ML estimates for known or invented materials (not simulated directly):

80SrO-20SiO2 glass (mol%) | an ML model of a learned potential | density ρ 4.1 g/cm³
amorphous Si51Sc49 oxynitride with 27% N | ML-r2SCAN meta-GGA (remark: a learned potential made the glass) | ΔE_form -2.7 eV/atom